Estimates, from a fitted model

compound | ML-estimated Poisson's ratio
C1 Sc1 = 0.22
Mg2.99Y0.01O1.51Bi0.49 = 0.24
Br6 H8 Hg2 Sb1 = 0.32
As2 Be1 Ge1 = 0.21
Ti$_3$Al$_{1.1}$N$_{0.45}$Ge$_{1.35}$ = 0.23
Li$_2$Sc$_{0.05}$Ge$_{0.95}$Se$_3$ = 0.31
Ba0.92Ni4Ga8.32Ge3.68 = 0.28
Ca4 Ir2 O4 Sr1 = 0.29
Ca1 K2 N2 O7 [No. 14] = 0.29
Cs$_{0.6}$Rb$_{0.4}$Br = 0.28
C4 Ga1 Ge1 Ti6 = 0.20
Ga$_{0.8}$Co$_{3.16}$Rh$_{3.16}$W$_{0.88}$ [No. 221] = 0.30
Cr2 Ru3 Zr1 = 0.35
B3 Hf2 N2 Ti3 = 0.19
Ir1 Nb1 Pd1 [No. 229] = 0.29
CrCo2Sn = 0.32
N1 O11 Ti7 Zr1 = 0.31
AgSe = 0.37
Fe7 S1 = 0.29
SrCo$_{1.74}$Ni$_{0.26}$As$_2$ = 0.28
O16 Si7 Sr2 = 0.27
B2 Mn2 Zn1 = 0.21
Co1 S3 Y1 = 0.27
Ru$_{0.75}$Fe$_{0.25}$ = 0.25
C1 Fe4 = 0.33
Br9 Ga2 K3 = 0.29
N1 O4 Ti2 V3 = 0.27
Mo1 Ta1 V1 = 0.37
NbN$_{0.96}$C$_{0.04}$ = 0.29
Cu$_2$In$_{0.04}$Ge$_{0.96}$Se$_3$ [No. 44] = 0.28
Ge$_{0.4}$Pt$_{0.6}$O$_2$ = 0.31
LaHo2VO7 = 0.30